These calculated values have been blurred a little, so none is exact.

When a niobium substitutional on titanium next to a gallium substitutional on titanium in rutile titanium dioxide (P4₂/mnm, No. 136) (remark: sensitive to the host's soft mode) is treated with approximate HSE, the transition level below conduction band (0/-1) is 0.37 eV.
Checked the approximate r²SCAN+rVV10 with HSE06 band edges conduction offset (film less substrate) for a ZnTe (110)/TiO₂ (101) [I4₁/amd] stack and got 1.3 eV.
Estimated electron barrier from the first layer into the second for the InAsP (P content 62.5%)–In₀.₈₇₅Al₀.₀₆₂₅Ga₀.₀₆₂₅P heterointerface on a (001) InP substrate (approximate HSE06 with spin–orbit coupling): -0.10 eV.
The approximate r²SCAN result for the metastable transition level above valence band (+1/0) of C on N's site next to Ca on Al's site in wurtzite AlN (P63mc) is -0.41 eV.
System: the 2D heterostructure MoTe₂/PtS₂; functional: approximate r²SCAN+rVV10 with HSE06 band edges; electron barrier from the lower sheet into the upper: 0.25 eV.
The approximate r²SCAN value of the unrelaxed work of separation for the Nb₃Zr–a-Al₂O₃ interface (remark: a learned potential made the glass) is about 2.9 J/m².
Based on approximate r²SCAN+rVV10 with HSE06 band edges, the conduction offset (film less substrate) for a Ca₂V₂O₇ (101)/Ba₂OTe (001) stack is estimated at -0.84 eV.
The unrelaxed work of separation obtained with approximate r²SCAN for the largely disordered Pb₃Pt–a-ZrO₂ interface, interfacial oxygen 7 nm⁻² (remark: a learned potential made the glass) is about 2.47 J/m².
Our approximate HSE estimate of the binding energy (positive if they attract) (between neutral defects) for a phosphorus substitutional on silicon next to an aluminum substitutional on silicon in 3C-silicon carbide (F4̄3m, No. 216) (remark: Al_Si(0) may not be converged) is about 2.26 eV.
Approximate r²SCAN | Siᵢ diffusion in orthorhombic yttrium fluoride (+4 charge state) (remark: 1 of the search's elastic bands or relaxations gave no result, which could hide a lower path) | upper bound on the migration barrier (in all three dimensions) | about 3.10 eV
Within the approximate HSE approximation, the binding energy (positive if they attract) (Mg_Zr(-2) + Mg_Zr(0) → Mg_Zr–Mg_Zr(-2)) for a magnesium substitutional on zirconium next to a magnesium substitutional on zirconium in monoclinic zirconia takes the value 0.54 eV.
In approximate r²SCAN+rVV10 with HSE06 band edges, the electron barrier associated with HfRu (110) deposited on CdTe (110) (remark: this method failed a lab check: a barrier's change between two metals on one substrate) is -0.5 eV.
Modelling Agᵢ diffusion in ordered crystalline IGZO (+2 charge state, unpaired electrons: 1) (remark: In r2SCAN a form with the displaced host atom further from the guest, or the host further rearranged, lies up to 0.2 eV below the lowest compact form) with approximate HSE, one finds that the migration barrier (along [0 1 0]) is about 1.08 eV.
For the hole barrier for the NbTa–a-SiO₂ interface (remark: a learned potential made the glass; doubtful), the approximate r²SCAN with HSE06 band edges value is about 5.4 eV.
